Neural-network predictions for known or invented materials:

ML-r2SCAN run on Rh3Te2 in contact with AlGaAs2(001) finished: interface energy = 0.48 J/m²
ML-r2SCAN run on PtCoO2 in contact with AlGaAs2(110) finished: interface energy = -2.88 J/m²
ML-r2SCAN run on HfB2 on BAs(001) finished: interface energy = 2.27 J/m²
ML-r2SCAN run on Er3Si5 in contact with diamond(100) finished: interface energy = 3.60 J/m²
ML-r2SCAN run on In in contact with N-terminated diamond(110) finished: interface energy = 4.95 J/m²
ML-r2SCAN run on MoSi2 in contact with In2AsP(110) finished: interface energy = 1.82 J/m²
ML-r2SCAN run on Nb3Ga in contact with H-terminated diamond(111) finished: interface energy = 0.83 J/m²
ML-r2SCAN run on VN in contact with GaN(000-1) finished: interface energy = 1.08 J/m²
ML-r2SCAN run on MnSb on AlGaN2(0001) finished: interface energy = 2.05 J/m²
ML-r2SCAN run on In in contact with β-Ga2O3(-201) finished: interface energy = 0.64 J/m²
ML-r2SCAN run on Pd2Ge in contact with GaN(0001) finished: interface energy = 1.76 J/m²
ML-r2SCAN run on Ni2Ge in contact with GaP(100) finished: interface energy = 1.00 J/m²
ML-r2SCAN run on Os in contact with O-terminated diamond(110) finished: interface energy = 3.22 J/m²
ML-r2SCAN run on Pd2As on ZnTe(001) finished: interface energy = 0.66 J/m²
ML-r2SCAN run on AuAl2 in contact with ZnO(0001) finished: interface energy = -2.40 J/m²
ML-r2SCAN run on Nb3Ga2 in contact with Si(111), with segregated F finished: interface energy = -0.24 J/m²
ML-r2SCAN run on PtSi on GaAs(001) finished: interface energy = 0.78 J/m²
ML-r2SCAN run on Pt5Ga3 on Si(001), with segregated N finished: interface energy = -0.26 J/m²
ML-r2SCAN run on Pt2Sn3 in contact with AlGaAs2(001) finished: interface energy = 0.81 J/m²
ML-r2SCAN run on GdSi in contact with β-Ga2O3(001) finished: interface energy = -2.90 J/m²
ML-r2SCAN run on Au3In in contact with Ga2AsSb(001) finished: interface energy = 0.31 J/m²
ML-r2SCAN run on V3Si in contact with Ga2AsP(001) finished: interface energy = 0.64 J/m²
ML-r2SCAN run on LaPd5 in contact with InGaAs2(110) finished: interface energy = -0.16 J/m²
ML-r2SCAN run on MgRh in contact with Cd2SeTe(001) finished: interface energy = 0.00 J/m²